{"compound": "Tb5Gd3O12", "space_group": "I212121", "method": "ML-r²SCAN", "Pugh ratio (K/G)": 2.36}
{"compound": "BBaW3", "space_group": "I4mm", "method": "ML-r²SCAN", "Pugh ratio (K/G)": 1.91}
{"compound": "Ca4Sc4PC2N2", "space_group": "Cmcm", "method": "ML-r²SCAN", "Pugh ratio (K/G)": 1.45}
{"compound": "SnPt6Zn", "space_group": "Cmmm", "method": "ML-r²SCAN", "Pugh ratio (K/G)": 3.32}
{"compound": "B2NbTi", "space_group": "Amm2", "method": "ML-r²SCAN", "Pugh ratio (K/G)": 1.206}
{"compound": "HfZr4B12Os3Pt4", "space_group": "Pmmm", "method": "ML-r²SCAN", "Pugh ratio (K/G)": 1.83}
{"compound": "Co2Pd4Y3", "space_group": "C2/m", "method": "ML-r²SCAN", "Pugh ratio (K/G)": 3.23}
{"compound": "AgGaSrY", "space_group": "F-43m", "method": "ML-r²SCAN", "Pugh ratio (K/G)": 2.21}
{"compound": "Mg6Al7GaSn3Au6", "space_group": "P2/m", "method": "ML-r²SCAN", "Pugh ratio (K/G)": 2.39}
{"compound": "Ti2AsTe3", "space_group": "Pm", "method": "ML-r²SCAN", "Pugh ratio (K/G)": 1.46}
{"compound": "Zr6Mn21AlFe3Pd", "space_group": "P1", "method": "ML-r²SCAN", "Pugh ratio (K/G)": 1.28}
{"compound": "CoF6InSc", "space_group": "P312", "method": "ML-r2SCAN+U", "Pugh ratio (K/G)": 3.21}
{"compound": "F6O4SnZr3", "space_group": "Fm-3m", "method": "ML-r²SCAN", "Pugh ratio (K/G)": 2.33}
{"compound": "Cd4PdSr", "space_group": "P-6m2", "method": "ML-r²SCAN", "Pugh ratio (K/G)": 2.76}
{"compound": "Au3Bi24Ru28Sn21Zr4", "space_group": "Cmcm", "method": "ML-r²SCAN", "Pugh ratio (K/G)": 2.03}
{"compound": "GeRhTe3", "space_group": "C2/m", "method": "ML-r2SCAN+rVV10", "Pugh ratio (K/G)": 1.85}
{"compound": "germanium ditelluride (GeTe2)", "space_group": "Fdd2", "method": "ML-r2SCAN+rVV10", "Pugh ratio (K/G)": 1.99}
{"compound": "CuAu2GeTe4", "space_group": "I-4", "method": "ML-r2SCAN+rVV10", "Pugh ratio (K/G)": 3.82}
{"compound": "AuO6Y3", "space_group": "Cmmm", "method": "ML-r²SCAN", "Pugh ratio (K/G)": 2.39}
{"compound": "Al6B12Ce3Ga10Ir12", "space_group": "R3m", "method": "ML-r²SCAN", "Pugh ratio (K/G)": 1.83}
{"compound": "Sc2SnY", "space_group": "Cmcm", "method": "ML-r²SCAN", "Pugh ratio (K/G)": 1.57}
{"compound": "La2O9Ti3", "space_group": "P21", "method": "ML-r²SCAN", "Pugh ratio (K/G)": 2.19}
{"compound": "Ba2GaGeN", "space_group": "P21/m", "method": "ML-r²SCAN", "Pugh ratio (K/G)": 1.69}
{"compound": "FeGa2Ir2Ti2Zn", "space_group": "P-4m2", "method": "ML-r²SCAN", "Pugh ratio (K/G)": 2.97}
{"compound": "Pd2PtSc3", "space_group": "P4/mmm", "method": "ML-r²SCAN", "Pugh ratio (K/G)": 3.14}
{"compound": "FeGeLaNb", "space_group": "P21/m", "method": "ML-r²SCAN", "Pugh ratio (K/G)": 2.19}
{"compound": "LaMg9Rh2", "space_group": "I41/amd", "method": "ML-r²SCAN", "Pugh ratio (K/G)": 2.07}
{"compound": "AuGe2LaMo", "space_group": "R3m", "method": "ML-r²SCAN", "Pugh ratio (K/G)": 2.43}
{"compound": "Ge3La5N9", "space_group": "Cmce", "method": "ML-r²SCAN", "Pugh ratio (K/G)": 2.07}
{"compound": "Cr2O24P6SrV3", "space_group": "P1", "method": "ML-r2SCAN+U", "Pugh ratio (K/G)": 2.32}
{"compound": "Cr6K2S12TlV", "space_group": "Pbcn", "method": "ML-r2SCAN+rVV10", "Pugh ratio (K/G)": 1.68}
{"compound": "CSTbZr", "space_group": "P63mc", "method": "ML-r²SCAN", "Pugh ratio (K/G)": 1.44}